{"formula": "Ca2SnSe2S2", "sg": "Ama2", "case": "at 300 K", "xc": "ML-r2SCAN+rVV10", "lattice thermal diffusivity [mm²/s]": 0.60}
{"formula": "ZnIn2GeC4", "sg": "I-42m", "case": "temp. 300 K", "xc": "ML-r²SCAN", "lattice thermal diffusivity [mm²/s]": 12.6}
{"formula": "Lu3BiO3", "sg": "C2/m", "case": "at 300 K", "xc": "ML-r²SCAN", "lattice thermal diffusivity [mm²/s]": 0.74}
{"formula": "Gd3NSe3", "sg": "Pnma", "case": "at 300 K", "xc": "ML-r²SCAN", "lattice thermal diffusivity [mm²/s]": 1.16}
{"formula": "CaF3", "sg": "Im-3", "case": "at 300 K", "xc": "ML-r²SCAN", "lattice thermal diffusivity [mm²/s]": 1.03}
{"formula": "NaNdMgWO6", "sg": "P2_1", "case": "temp. 300 K", "xc": "ML-r²SCAN", "lattice thermal diffusivity [mm²/s]": 1.44}
{"formula": "Y3GaO6", "sg": "Cmc2_1", "case": "temp. 300 K", "xc": "ML-r²SCAN", "lattice thermal diffusivity [mm²/s]": 2.37}
{"formula": "pyrochlore Er2Pt2O7", "case": "temp. 300 K", "xc": "ML-r²SCAN", "lattice thermal diffusivity [mm²/s]": 6.3}
{"formula": "Cs2NaInP2", "sg": "Ibam", "case": "temp. 300 K", "xc": "ML-r2SCAN+rVV10", "lattice thermal diffusivity [mm²/s]": 1.29}
{"formula": "RbEr2Ag3Te5", "sg": "Cmcm", "case": "at 300 K", "xc": "ML-r2SCAN+rVV10", "lattice thermal diffusivity [mm²/s]": 0.45}
{"formula": "RaSrCuO3", "sg": "C2/m", "case": "temp. 300 K", "xc": "ML-r²SCAN", "lattice thermal diffusivity [mm²/s]": 2.06}
{"formula": "Ag2SnTeO6", "sg": "P-31c", "case": "temp. 300 K", "xc": "ML-r²SCAN", "lattice thermal diffusivity [mm²/s]": 0.73}
{"formula": "PtCaS3", "sg": "C2/m", "case": "at 300 K", "xc": "ML-r2SCAN+rVV10", "lattice thermal diffusivity [mm²/s]": 4.8}
{"formula": "CuMg14CrO16", "sg": "P1", "case": "temp. 300 K", "xc": "ML-r²SCAN", "lattice thermal diffusivity [mm²/s]": 3.40}
{"formula": "AgScZrO4", "sg": "Imma", "case": "temp. 300 K", "xc": "ML-r²SCAN", "lattice thermal diffusivity [mm²/s]": 1.28}
{"formula": "TiV3O8", "sg": "Cmc2_1", "case": "temp. 300 K", "xc": "ML-r2SCAN+U", "lattice thermal diffusivity [mm²/s]": 2.59}
{"formula": "Mg7Mn3O10", "sg": "R3m", "case": "temp. 300 K", "xc": "ML-r2SCAN+U", "lattice thermal diffusivity [mm²/s]": 3.69}
{"formula": "Ba4AlNbO8", "sg": "R32", "case": "temp. 300 K", "xc": "ML-r²SCAN", "lattice thermal diffusivity [mm²/s]": 1.23}
{"formula": "C6H4BrNO", "sg": "P2_1/c", "case": "temp. 300 K", "xc": "ML-r2SCAN+rVV10", "lattice thermal diffusivity [mm²/s]": 1.04}
{"formula": "RaTaAsO6", "sg": "P-31c", "case": "at 300 K", "xc": "ML-r²SCAN", "lattice thermal diffusivity [mm²/s]": 1.97}
{"formula": "LiHo2VO6", "sg": "P-1", "case": "temp. 300 K", "xc": "ML-r²SCAN", "lattice thermal diffusivity [mm²/s]": 1.57}
{"formula": "Zr2Nb2Cu3B9O24", "sg": "P4_2nm", "case": "temp. 300 K", "xc": "ML-r2SCAN+U", "lattice thermal diffusivity [mm²/s]": 0.74}
{"formula": "BaMg(VO4)2", "sg": "P-3", "case": "temp. 300 K", "xc": "ML-r2SCAN+U", "lattice thermal diffusivity [mm²/s]": 0.78}
{"formula": "V3SeO6", "sg": "R3", "case": "temp. 300 K", "xc": "ML-r2SCAN+U", "lattice thermal diffusivity [mm²/s]": 2.08}